# ML estimates

crystal  symmetry  case  functional  remark  result
AlSiCN  Pmc21  interstitial Be  ML-HSE06  further charges may be stable  trap level Et − Ev (+1/0) 3.25 eV
amorphous 39.9La2O3·60.1TeO2  -  -  ML-r2SCAN  a learned potential made the glass  static dielectric constant 18.7